Wherever a method is named below, the value is a machine-learned estimate of what it would give, not a calculation or measurement. Some random noise has been added.

Based on ML-predicted r2SCAN, the relaxed work of separation for W-ended CuAl2-type W2B(001) covered first with a sheet density of 4.9e14 Mg atoms per cm² and then with Bi(0001) (remark: not checked against measurements) is estimated at about 1.70 J/m².
With exchange and correlation described by ML-predicted r2SCAN, the work of separation (relaxed separated slabs minus the joined interface, per unit area, with the impurity on its preferred side) for Ga(010) on molybdenum disilicide-type WSi2(101) with 6.2 atoms of F per square nanometre trapped beneath the film (remark: not checked against measurements) is 1.1 J/m².
With ML-predicted r2SCAN, the relaxed adhesion energy (work per area to split the interface, minimized over which surface keeps the impurity) for the Mo(110)/Mo-ended CuAl2-type Mo2B(001) junction incorporating 11.4 atoms of Mg per square nanometre (remark: not checked against measurements) is about 3.0 J/m2.
Note on rock salt-type NaCl(110) covered first with F at a dose of 6.1e14 cm^-2 and then with Nb(110) (remark: not checked against measurements): relaxed work of separation (impurity left on the energetically preferred surface) with ML-predicted r2SCAN is 0.3 J/m².
For an interface holding F at 0.33 monolayer coverage between CoAl(110) and Co-ended FeSi-type CoSi(111) (remark: this method has passed no lab check, and failed one on pairs that react), ML-predicted r2SCAN+rVV10 gives the relaxed film-substrate work of separation as about 1.4 J/m2.
Within the ML-predicted r2SCAN+rVV10 approximation, the relaxed separation work for a layer of In(101) on a substrate of C-ended ζ-Fe2N-type W2C(110) with a sheet density of 8.8e14 F atoms per cm² sandwiched between them (remark: this method has passed no lab check, and failed one on pairs that react) takes the value 1.2 J/m².
